Calculated results with some random noise added

formula; space group; case; theory; remark; result
monoclinic hafnia; -; Na diffusing interstitially, +1 charge state; approximate DFT-HSE06; -; (1̄ 0 2) in-plane migration barrier 2.39 eV
alpha-aluminum oxide; R3̄c; C substituting for O complexed with N substituting for O; approximate DFT-HSE06; -; pair binding energy for (C_O–N_O)[0] from C_O[0] + N_O[0] (positive if bound) 2.32 eV
4H-silicon carbide; -; P substituting for Si complexed with P substituting for Si; approximate DFT-HSE06; -; (2+/+) charge transition level above the VBM 2.55 eV
zinc blende boron nitride; -; S substituting for N; approximate DFT-HSE06; at or just beyond a band edge in HSE06; (+/-) charge transition level above the VBM 6.03 eV
tungstenite (tungsten disulfide); P6₃/mmc; N substituting for S complexed with N substituting for S; approximate DFT-HSE06; N_S–N_S(-1) has its parts in two layers; pair binding energy for (N_S–N_S)[-] from N_S[-] + N_S[0] (positive if bound) 0.28 eV
beta-gallium(III) oxide; -; S substituting for O complexed with Sn substituting for Ga; approximate DFT-HSE06; -; (3+/+) charge transition level above the VBM 1.1 eV
β-Si3N4; P63/m; Al on Si's site next to Mg on Si's site; approximate DFT-HSE06; the host may rearrange around Al_Si–Mg_Si(+1); pair binding energy for (Al_Si–Mg_Si)[+] from Al_Si[0] + Mg_Si[0] + h⁺ (positive if bound) 0.08 eV
wurtzite GaN; P63mc; In on Ga's site next to Mn on Ga's site; approximate DFT-HSE06; -; (2+/+) charge transition level above the VBM 0.62 eV
cubic indium(III) oxide; -; W substituting for In complexed with Zn substituting for In; approximate DFT-HSE06; -; pair binding energy for neutral defects (positive if bound) 3.39 eV
C; Fd-3m; Be on C's site next to P on C's site; approximate DFT-HSE06; -; (0/-) charge transition level above the VBM 1.5 eV
zinc blende SiGe; -; silicon divacancy, an ordered alloy; approximate DFT-HSE06; "v_Si–v_Si(-2) can rearrange into a lower defect; v_Si–v_Si can rearrange into a lower defect"; pair binding energy for (V_Si–V_Si)[2-] from V_Si[-] + V_Si[-] (positive if bound) 0.34 eV
baddeleyite (zirconium dioxide); -; Nb substituting for Zr complexed with an interstitial H atom; approximate DFT-HSE06; -; pair binding energy for (Nb_Zr–Hᵢ)[-] from Nb_Zr[0] + Hᵢ[-] (positive if bound) 0.17 eV
hexagonal lanthana; -; Ge substituting for La complexed with N substituting for O; approximate DFT-HSE06; "Ge_La–N_O(+6) may not be converged; Ge_La–N_O(+5) may not be converged"; (6+/5+) charge transition level above the VBM 1.7 eV
HfSiO4; I41/amd; F on O's site next to P on Si's site; approximate DFT-HSE06; "some electrons of F_O–P_Si(-6) may be the host's own; F_O–P_Si(-6) may not be converged; the host may rearrange around F_O–P_Si(-6); the host may rearrange around F_O(-1); some electrons of P_Si(-5) may be the host's own; P_Si(-5) may not be converged"; pair binding energy for n-type limit, EF = Ec (positive if bound) 1.76 eV